Surrogate-model predictions for known or invented materials.

compound	symmetry	case	functional	remark	result
rhombohedral CdMn3I8	R-3m	-	ML-r2SCAN+U+rVV10 shifted to the HSE06 gap	-	birefringence Δn at 589 nm 0.061
orthorhombic BaCr2S4	Fddd	-	ML-r2SCAN + SOC	-	spin splitting of the valence band 0.00 meV
hexagonal Ca5Mg2Sc3NiAs6	P63/mmc	-	ML-r2SCAN	-	R at λ = 633 nm 31.6 %
monoclinic Ca2InIrTeO8	C2	-	ML-r2SCAN	-	estimated smallest direct gap 1.63 eV
Ta5Zn	Cmmm	-	ML-r2SCAN	-	energy of formation including the spin-orbit interaction 0.03 eV atom⁻¹
monoclinic CuAlSn2	P21	-	ML-r2SCAN	-	R at λ = 633 nm 71.7 %
triclinic C12H14O16Zn3	P-1	-	ML-r2SCAN+rVV10 shifted to the HSE06 gap	-	Abbe number 58.4
CrNi3P4	Pm	-	ML-r2SCAN	-	C12 99 GPa
Mg2Ge2RuRh	R-3	-	ML-r2SCAN	-	Young's modulus 142 GPa
orthorhombic Ca7LaSc4Ni8	Pmmm	-	ML-r2SCAN	-	mean sound speed 2.57 km/s
ZnMnSc4S8	F-43m	-	ML-r2SCAN	-	phonon free energy at 200 K 24.8 meV/atom
tetragonal Zn3Pd12In	P4/mmm	-	ML-r2SCAN	-	resistivity–mean free path product along the best axis 8.8 ×10⁻¹⁶ Ω m²
triclinic Sr4SbNSe	P-1	-	ML-r2SCAN+rVV10 and r2SCAN	-	E_b (electron polaron) 36 meV
Sc3Ge2Cu3	Pmmm	-	ML-r2SCAN	-	imaginary dielectric function ε_2 (interband only) at 0.5 eV 42.0
monoclinic AgInMo2O8	C2	-	ML-DD-r2SCANH with spin-orbit coupling	-	difference between the lowest direct and fundamental band gaps (E_dir − E_g) in DD-r2SCANH 0.062 eV
rhombohedral Ba3UVS6	R-3c	-	ML-r2SCAN+rVV10	-	ΔE to next CB (same spin) 0.01 eV
monoclinic InCr2F6	C2	-	ML-r2SCAN+U	-	C12 25 GPa
Y6C2SSe3	R3	-	ML-r2SCAN	-	imaginary dielectric function ε_2 (interband only) at 1.5 eV 1.96
tetragonal C16H12S6O2	P-4m2	-	ML-r2SCAN+rVV10	-	energy of cohesion 4.90 eV atom⁻¹
BaSn2Bi2Te12Ir5	P4/mmm	-	ML-r2SCAN+rVV10	-	imaginary dielectric function ε_2 (interband only) at 1.5 eV 16.1
hexagonal Tl3Fe2I9	P63/mmc	at a temperature of 300 K	ML-r2SCAN+U+rVV10	-	median relaxation time τ of the heat carriers 4.15 ps
Na3Ca3MgSn2Cl15	Immm	-	ML-r2SCAN+rVV10 shifted to the HSE06 gap	-	lowest photon energy with direct absorption coefficient α_dir ≥ 10 μm⁻¹ 4.60 eV
BaCaRh2Ag2	P-4m2	-	ML-r2SCAN	-	universal anisotropy factor A_U 0.90
tetragonal DyEr3Mg	I4/m	-	ML-r2SCAN	-	ρλ along the worst axis 32.4 ×10⁻¹⁶ Ω m²
rhombohedral La6WO12	R-3	substitutional Mg impurity at the W site, in the growth limit that most favours this defect	ML-r2SCAN with HSE06 band edges	further charges may be stable	defect formation energy of the -1 charge state for E_F at the valence band edge 5.23 eV
monoclinic BaAl2TiO6	Pm	-	ML-r2SCAN shifted to the HSE06 gap	-	n_∞ 1.83
La12GaPd5	Immm	-	ML-r2SCAN	-	modulus of hydrostatic compression 41 GPa
monoclinic BaPd2Zn6	P21/m	-	ML-r2SCAN	-	largest intraband plasma frequency 5.02 eV
monoclinic Nd2MnCrO6	P21/c	-	ML-r2SCAN+U	-	ZPVE 63.6 meV/atom
triclinic Na6Cu9(VO4)8	P-1	-	ML-r2SCAN shifted to the HSE06 gap	-	estimated onset–gap separation (E_onset − E_gap) 0.092 eV
monoclinic Ba3Mg4Ag2	C2/m	-	ML-r2SCAN	-	R at λ = 650 nm 67.2 %
Pt2SbSe6	P4/mbm	-	ML-r2SCAN+rVV10	-	product of resistivity and mean free path 40.7 ×10⁻¹⁶ Ω m²